Rough figures, taken from calculations and perturbed at random

4H-SiC in P63mc, vacancy of Si next to a vacancy of Si by approximate HSE (remark: v_Si–v_Si(-4) can rearrange into a lower defect; v_Si–v_Si(-4) may not be converged; v_Si can rearrange into a lower defect) -> pairing energy for (V_{Si}-V_{Si})′′′′ from V_{Si}′′ + V_{Si}′′ (positive if bound) -1.22 eV
β-Ga2O3 in C2/m, Be on Ga's site next to N on O's site by approximate HSE -> pairing energy for (Be_{Ga}-N_{O})′′ from Be_{Ga}′ + N_{O}′ (positive if bound) -0.89 eV